This document contains no calculations or measurements, only machine-learned estimates of what each named method would give. Some random noise has been added.

Density functional theory with ML-estimated HSE06 puts the total binding energy (fully separated minus clustered, neutral charge states throughout) for the Mg2Zn2V complex in Ge at about 4.08 eV.
The predicted binding energy of the added interstitial for Ag at an interstitial site bound to the vacancy-centred Sb3V cluster in Si (remark: all defects neutral), using ML-estimated HSE06, is about 2.57 eV.
Next is an extra Al atom between lattice sites at the interface of Si(001) with an overlayer of CuAl2 (relaxed from COD 9012196) (remark: an idealized interface), where ML-estimated r2SCAN puts the segregation energy (minimum dopant energy over interface sites minus its energy within the semiconductor) at -1.6 eV.
ML-estimated r2SCAN predicts the bulk-to-interface transfer energy (dopant energy at the best interface site minus that in the semiconductor) for Sb at a site normally held by Si at the interface between Hf5Ge3 (Mn5Si3 type) and Si(110) (remark: an idealized interface) to be about -1.3 eV.
In ML-estimated HSE06, the neutral-interstitial binding energy associated with the vacancy-centred B2V cluster in germanium after capturing one Al atom in an interstitial position is 5.6 eV.
The ML-estimated r2SCAN prediction for the relaxed work of adhesion of the interface between Al3Sc(111) and C54-type TiSi2(111) containing B impurities at 4.5e14 cm⁻² (remark: not checked against measurements) is 2.19 J/m².
The short answer is that the ML-estimated r2SCAN+rVV10 separation energy per unit area (after relaxation, impurity kept on the side that minimizes the energy) for TiN(001) deposited over Cl at 2.5 atoms per nm² on rutile-type TiO2(100) (remark: this method failed a lab check: a work of adhesion's change between two substrates) is 1.0 J/m².
The pairing energy (isolated neutral defects minus neutral pair, positive if bound) that ML-estimated HSE06 assigns to zircon, ZrSiO4 containing a single Cu interstitial and one vanadium atom in an interstitial position as nearest neighbours is 0.03 eV.
For a system consisting of Cu at an interstitial site in the interfacial region of ScCo/Si(110) (remark: an idealized interface), the ML-estimated r2SCAN segregation energy (negative when the best interface site is more stable than a site inside the semiconductor) is -1.7 eV.
Applied to a single Mg2BeV defect in Ge (remark: all defects neutral), ML-estimated HSE06 gives the total vacancy-dopant binding energy as 3.1 eV.
Within ML-estimated HSE06, the pair dissociation energy (energy needed to split the neutral pair into isolated neutral defects) for the Co-on-Ge substitution next to Fe on the Ge sublattice in SiGe, ordered as zinc blende (the real alloy is random) comes to about 0.6 eV.
Method: ML-estimated HSE06; property: defect binding energy (pair and separate parts all uncharged, positive means bound); structure: the nearest-neighbour pair of Pt substituting for Si and an extra Al atom between lattice sites in SiGe, ordered as zinc blende (the real alloy is random); value: 2.6 eV.
Checked the ML-estimated HSE06 pair binding energy (energy of the isolated neutral defects minus that of the neutral pair) for a single C interstitial in the first coordination shell of substitutional P on the S site in bulk 2H-MoS2 and got 0.8 eV.
At the ML-estimated r2SCAN+rVV10 level, the relaxed interfacial work of separation for the Tl(0001)/Al-ended AlB2(0001) (aluminium diboride structure) interface with F at a dose of 8.6e14 cm^-2 (remark: this method has passed no lab check, and failed one on pairs that react) is 0.7 J/m².
In the case of a single Se atom replacing Si sitting between the Pd (fcc) film and the SiGe(110) surface (remark: an idealized interface), the interfacial dopant segregation energy from ML-estimated r2SCAN is -1.8 eV.
Turning to Nb on Si(110) with the Ag_i defect at the interface (remark: an idealized interface), the ML-estimated r2SCAN minimum segregation energy (interface minus semiconductor interior, at the most favourable site) amounts to -1.9 eV.
Note that the ML-estimated r2SCAN segregation energy (final minus initial energy as the dopant leaves the semiconductor interior for the best interface site) for an interstitial F atom located at the Si(110)/CoSi (FeSi type) boundary (remark: an idealized interface) is about -2.1 eV.
